Machine-learning estimates, not calculations

WSi2(110) [I4/mmm] with a Ti3AlC2(0001) [P6_3/mmc] overlayer
functional: estimated r2SCAN+rVV10
work of separation: 4.86 J/m²

IrSi(101) [Pnma] with a CuAl(11-2) [C2/m] overlayer
functional: estimated r2SCAN+rVV10
work of separation: 3.08 J/m²

ZrO2(100) [P4_2/nmc] with a Sb(0001) [R-3m] overlayer
functional: estimated r2SCAN+rVV10
remark: this method failed a lab check: work of separation
work of separation: 0.5 J/m²

ThNi2(0001) [P6/mmm] with a Ho(10-10) [P6_3/mmc] overlayer
functional: estimated r2SCAN+rVV10
work of separation: 3.69 J/m²

Cmcm TiSi2(010) on P-3m1 SrZn2As2(0001)
functional: estimated r2SCAN+rVV10
remark: this method failed a lab check: work of separation
work of separation: 2.05 J/m²

In(101)/PtCoO2(11−20)
functional: estimated r2SCAN+rVV10
remark: this method has passed no lab check, and failed one on pairs that react
work of separation: 2.06 J/m²

P63/mmc ZrNi3(10-11) on Fm-3m Rh(100)
functional: estimated r2SCAN+rVV10
work of separation: 5.26 J/m²

Hf5Si3(0001) [P6_3/mcm] with a Ti2InN(0001) [P6_3/mmc] overlayer
functional: estimated r2SCAN+rVV10
work of separation: 4.55 J/m²

ScPtSb(110) [F-43m] with an Ag2GeO3(011) [P2_12_12_1] overlayer
functional: estimated r2SCAN+rVV10
work of separation: 2.2 J/m²

Hf3Te2(001) [I4/mmm] with a CuTe(001) [Pmmn] overlayer
functional: estimated r2SCAN+rVV10
work of separation: 0.32 J/m²

ZnGeN2(100) [Pna2_1] with a MgBr2(0001) [P-3m1] overlayer
functional: estimated r2SCAN+rVV10
work of separation: 0.32 J/m²

Zr3Te(110) [I-4] with a LaCu2(10-11) [P6/mmm] overlayer
functional: estimated r2SCAN+rVV10
work of separation: 2.8 J/m²

Pd(001)/ZnWO4(010)
functional: estimated r2SCAN+rVV10
remark: this method failed a lab check: a work of adhesion's change between two substrates
work of separation: 0.96 J/m²

ZrO2(110) [Fm-3m] with a ZnPdF6(01-12) [R-3] overlayer
functional: estimated r2SCAN+rVV10
work of separation: 1.02 J/m²

Nb3B2(111) [P4/mbm] with a Ti4O5(100) [I4/m] overlayer
functional: estimated r2SCAN+rVV10
work of separation: 3.19 J/m²

BeTe(110) [F-43m] with a Ba2Nb5O9(001) [P4/mmm] overlayer
functional: estimated r2SCAN+rVV10
remark: this method failed a lab check: work of separation
work of separation: 0.74 J/m²

I41md TaAs(001) on Fm-3m LaSe(100)
functional: estimated r2SCAN+rVV10
work of separation: 2.11 J/m²

Al3Sc(111)/Ti5Si3(10−10)
functional: estimated r2SCAN+rVV10
remark: this method has passed no lab check, and failed one on pairs that react
work of separation: 2.75 J/m²

MoSi2(101) [I4/mmm] with a PdCoO2(01-12) [R-3m] overlayer
functional: estimated r2SCAN+rVV10
work of separation: 2.67 J/m²

Pm-3m AuZn(110) on P63/mmc Tm(10-10)
functional: estimated r2SCAN+rVV10
work of separation: 3.14 J/m²

I4/mcm Co2B(110) on P6222 NbSi2(0001)
functional: estimated r2SCAN+rVV10
work of separation: 4.69 J/m²

RbBr(110) [Fm-3m] with a Co2Si(100) [Pnma] overlayer
functional: estimated r2SCAN+rVV10
remark: this method failed a lab check: work of separation
work of separation: 0.82 J/m²

Ba2Nb5O9(001) [P4/mmm] with a NdMg2(100) [Fd-3m] overlayer
functional: estimated r2SCAN+rVV10
work of separation: 2.03 J/m²

Bi2Ru2O7(111) [Fd-3m] with a LiGa(111) [Fd-3m] overlayer
functional: estimated r2SCAN+rVV10
work of separation: 1.88 J/m²